Estimated by a model fitted to DFT

ML-HSE06 predicts that an arsenic-on-silicon substitution adjacent to an yttrium-on-silicon substitution in 4H-SiC [P63mc, hexagonal] has a pair binding energy (energy cost of separating the pair) for neutral pair from neutral constituents of 2.87 eV.
surrogate HSE06 gives a lanthanum-on-hafnium substitution adjacent to nitrogen at an interstitial site in monoclinic HfO2 a pair binding energy (energy cost of separating the pair) for La_Hf^-1 + N_i^0 ⇌ (La_Hf-N_i)^-1 of 0.46 eV.